Estimates, from a fitted model

# ML-estimated Debye temperature [K]; ML-estimated volume per atom [Å³]; ML-estimated coefficient of linear thermal expansion [ppm/K]; ML-estimated Young modulus [GPa]; ML-estimated melting point T_m [K]
B3ErW is 553, 11.23, 6.4, 382, 2565
Y$_{1.88}$Eu$_{0.12}$O$_3$ is 483, 14.94, 8.1, 175, 2557
As$_5$O$_3$ is 235, 19.22, 21.1, 39.2, 762
monoclinic Cr$_3$Bi$_2$S$_2$ (C2/m) is 203, 20.1, 13.8, 65, 1173
La$_{0.23}$Yb$_{0.77}$ is 119, 40.5, 20.7, 26.5, 1077
Ca2IP2O9 is 406, 13.50, 14.2, 86, 1391
Zr2GeC is 471, 16.06, 8.1, 233, 2417
Cu2SiO4 (Pnma) is 482, 10.72, 9.1, 139, 1481
Sc$_2$CoFe$_8$ is 411, 13.35, 12.1, 167, 1540
Sr$_3$Nb$_2$ZnO$_9$ is 401, 12.86, 10.4, 163, 1968
Sn$_{14}$Sb$_{11}$Pd$_8$ is 221, 23.6, 14.8, 90, 864
LiI$_{0.98}$Br$_{0.02}$ is 198, 27.1, 58.0, 29.0, 741
cubic GeSb$_3$Rh (P2$_1$3) is 269, 22.7, 10.9, 120, 1039
Nb$_4$Co$_2$O is 351, 14.07, 8.6, 231, 1764
Sr$_3$Cr$_2$(SiO$_4$)$_3$ is 607, 11.79, 8.4, 202, 2138
Ca$_2$NiCrO$_6$ is 496, 11.35, 12.3, 144, 1590
GdNbTaWZr is 212, 21.0, 6.6, 116, 1829
MoP2FeO9 is 437, 12.62, 9.2, 94, 1111
O$_{0.72}$Hf$_{0.28}$ is 449, 11.54, 5.9, 235, 2343
TbMgPd (P-62m) is 209, 21.7, 15.6, 59, 1273
NdTa$_2$Co$_{10}$ is 338, 13.24, 10.0, 188, 1584
Re0.24Mo0.76 is 411, 15.35, 6.1, 347, 2553
Hf$_{0.96}$Nb$_{0.04}$C$_{0.94}$ is 560, 12.77, 7.2, 442, 4055
Ta$_4$BS$_8$ is 298, 17.85, 10.0, 126, 1804
ScPtGe$_{0.06}$Si$_{0.94}$ is 315, 16.30, 11.4, 175, 1915
Ti$_3$Co is 364, 15.25, 10.0, 106, 1449
LaBiSTeO is 195, 25.1, 15.7, 66, 1378
Li$_3$TaZn$_2$O$_6$ is 465, 9.83, 14.8, 154, 1569
tetragonal Cu$_{2.93}$Ag$_{0.07}$SbSe$_4$ (I-42m) is 235, 22.7, 9.6, 57, 874
TiGe is 473, 16.14, 11.1, 196, 1821
LuCo4P2 is 420, 12.51, 11.3, 233, 1695
cubic GdPd$_4$Cl (F-43m) is 240, 17.65, 12.8, 105, 1510